Neural-network predictions for known or invented materials:

BaCaZr2O6 (Imm2) (at 300 K) was studied in ML-DFT-r2SCAN, where its κ_lat without phonon-isotope scattering equals 2.51 W/mK.

Sb_Se in SnAlCuSe4 (I-4) was studied in ML-r²SCAN+rVV10 with HSE06 band edges (remark: further charges may be stable), where its acceptor level (0/-) above Ev equals 1.06 eV.

Within ML-r²SCAN+rVV10, Sn4Na2Rb2Te3O3 (001) (P2_1/c) is found to have a surface formation energy of 0.29 J/m^2.

Within ML-DFT-r2SCAN, Na3In3SnO8 (R-3m) is found to have an electron effective mass m* of 0.33 m_e.